1. PrPd2O4 (I41/a): ML-r²SCAN sunlight absorbed by an opaque piece 70.4 %
2. SmZn3P3 (P63/mmc): ML-r²SCAN vibrational free energy (600 K) -146 meV/atom
3. Zn16CoIn7O32 (P1): ML-r²SCAN+U lead of parallel spins over the best other order 0 meV per magnetic atom
4. Cmc21 Si2N2O (100) with a Fm-3m TiN (100) overlayer: ML-r²SCAN+rVV10 interface dipole -4.54 eV
5. Ir(111) on TiC(001) (rock salt structure): ML-r²SCAN+rVV10 spacing 1.83 Å
6. Ga7Si8Ni16Ge (P21): ML-r²SCAN absorption of a small sphere in water (700 to 1350 nm) 4.78 μm²/μm³
7. ZnTiGaO4 (Imma): ML-r²SCAN distance to the next conduction band 0.09 eV
8. ordered NaInTe0.5SeS0.5 (Cmc21): ML-r²SCAN+rVV10 and r²SCAN electron polaron mass 0.261 m_e
9. 4H SiC (10-10) with a Pnma IrGe (101) overlayer: ML-r²SCAN+rVV10 shortest distance across 1.99 Å
10. TaVO4 (I41/a): ML-HSE06, of the electrons alone, at long wavelengths refractive index 2.29
11. Sc3TiNb8O24 (P21/c): ML-r²SCAN+rVV10 net moment 0.030 μB/atom
12. C12H13Bi3O2S (P-1): ML-r²SCAN+rVV10 distance to the next conduction band 0.11 eV
13. Sr4Ti3O10 (Fmm2): ML-HSE06 refractive index 2.12
14. Sc6GaTe2 (P-62m): ML-r²SCAN density 4.87 g/cm³
15. NaLaPdO3 (P-4m2): ML-r²SCAN mean longitudinal polar phonon 46.1 meV
16. Al2Se2S (Imm2), Al_Se, at the chemical potential limit most favorable to the defect: ML-r²SCAN+rVV10 with HSE06 band edges (remark: further charges may be stable) formation energy with Fermi level at valence band top (charge 0) 3.47 eV
17. SmPtGe (Pnma): ML-r²SCAN (remark: 4f levels left out) estimated band gap with spin-orbit coupling 0.00 eV
18. Na3InAlSn2 (Imm2): ML-r²SCAN unscreened plasma energy of free electrons 3.44 eV
19. LiBiTe2 (R-3m): ML-r²SCAN+rVV10 and r²SCAN electron Frohlich coupling 0.70
20. germanium diselenide (I-42d), Se_i: ML-r²SCAN with HSE06 band edges (remark: further charges may be stable) transition level below conduction band (+1/0) 2.00 eV
21. CuPd3Y2 (Cmc21): ML-r²SCAN interband ε2 (0.5 eV) 63
22. La2NbZn2SnO8 (P42/m): ML-r²SCAN + spin-orbit coupling valence spin splitting coefficient α 0.0000 eV Å
23. Zr4PdIr (P4/mcc): ML-r²SCAN mean interband ε2 from 800 to 2500 nm 55.3
24. Pd4GaSi (Pnma): ML-r²SCAN resistivity times mean free path along worst axis 20.8 ×10⁻¹⁶ Ω m²